# Predictions of a model fitted to DFT (not simulated directly)

Task: estimate the ML-r2SCAN+rVV10 result for Na3Sc3PuS8(01-12) [No. 166].
Answer: estimated E_gap at the surface 0.73 eV

Task: estimate the ML-r2SCAN result for Cs3AgS2(011) [No. 72].
Answer: estimated E_gap at the surface 1.92 eV

Q: What does ML-r2SCAN give for Ca2ZnO2F2(101) [No. 139]?
A: The estimated E_gap at the surface is 2.42 eV.

Q: What does ML-r2SCAN give for Hg2ScF7(102) [No. 14]?
A: The estimated E_gap at the surface is 2.44 eV.